Estimates for ideal, clean interfaces

MnTe(10-10) grown on TlBiTe2(0001) by estimated r2SCAN+rVV10 -> work per unit area to separate the interface into two free surfaces 0.27 J m⁻²
P213 CoSi(111) on P63mc GaN(10-10) by estimated r2SCAN+rVV10 (remark: this method failed a lab check: work of separation) -> work per unit area to separate the interface into two free surfaces 2.74 J m⁻²